The numbers that follow are not calculations or measurements: all are machine-learned estimates of what the specified method would give. Some random noise has been added.

ML-estimated DFT-HSE06 predicts the pairing energy (positive if bound) for neutral pair from neutral constituents for the (Mo_i + Va_Ga) complex in zincblende GaP (F-43m, No. 216) to be 4.46 eV.
Estimated association energy (neutral defects, positive = bound) for the Fe–Ni complex (Fe_Cd–Ni_Cd) in zinc-blende CdTe (ML-estimated DFT-HSE06): 0.34 eV.
In the case of the Ta(110)/Sr-terminated orthorhombic perovskite-type SrHfO3(101) interface with 12.1 atoms of B per square nanometre (remark: not checked against measurements), the relaxed work of separation from ML-estimated DFT-r2SCAN is 1.4 J m-2.
For reference, the ML-estimated DFT-r2SCAN relaxed work of separation (cost per unit area of detaching the film, with the impurity on the more favourable face) for Sr-terminated orthorhombic perovskite-type SrHfO3(101) covered first with 10.5 atoms/nm² of F and then with Ce(111) (remark: not checked against measurements) is 1.05 J m-2.
In this work, the relaxed film-substrate work of separation for a layer of Ba(110) on a substrate of rock salt-type VC(110) with F at a dose of 5.5e14 cm^-2 sandwiched between them (remark: this method has passed no lab check, and failed one on pairs that react) at the ML-estimated r²SCAN+rVV10 level is 1.9 J m-2.
Within the ML-estimated DFT-r2SCAN approximation, the relaxed separation work (lower of the values for leaving the impurity on the film or on the substrate) for a film of Au(001) on HfO2(-111) (baddeleyite type) with H impurities at 9.2e14 cm⁻² at the interface (remark: not checked against measurements) takes the value 0.3 J m-2.
